Machine-learning estimates, not calculations

According to ML-HSE06, the oxygen self-interstitial complexed with the copper interstitial in baddeleyite-type hafnium oxide has an association energy (Cu_{i}⁺² + O_{i}⁺¹ ⇌ (Cu_{i}–O_{i})⁺³, positive if bound) of -0.01 eV.
According to ML-HSE06, tin replacing aluminum complexed with germanium replacing aluminum in 2H-aluminum nitride has an association energy (neutral pair from neutral constituents, positive if bound) of 1.58 eV.